Estimated by a model fitted to DFT

Within surrogate HSE06, the nearest-neighbour configuration of P on the Ge sublattice and Sn at a site normally held by Ge in hexagonal GeO2 is found to have a binding energy (positive if they attract) (P_Ge(-1) + Sn_Ge(0) → P_Ge–Sn_Ge(-1)) of 1.15 eV. Within estimated HSE06, La in place of one Si atom paired with Li at a Si site in orthorhombic Si2N2O (remark: shallow levels aren't counted) is found to have a location of ε(-3/-4) above the valence band edge of 4.18 eV. Within ML-estimated HSE06, the 1NN complex of an empty Zn lattice site with Fe at a site normally held by Zn in wurtzite ZnO (remark: shallow levels aren't counted) is found to have a transition level above valence band (+1/0) of 0.35 eV. Within surrogate HSE06, the N interstitial with substitutional Ge on the In site as its nearest neighbour in c-In2O3 is found to have a neutral complex dissociation energy of 1.25 eV.